# Machine-learning estimates for possibly hypothetical materials

Calculations on the FeNi₃(110) [Pm3̄m]/SrMoO₄(101) [I4₁/a] interface with ML-r²SCAN+rVV10 with HSE06 band edges (remark: this method failed a lab check) yield an electron barrier of 0.79 eV.
Calculations on the WN(0001) [P6̄m2]/HfS₂(0001) [P3̄m1] interface with ML-r²SCAN+rVV10 with HSE06 band edges (remark: this method failed a lab check) yield an electron barrier of 0.29 eV.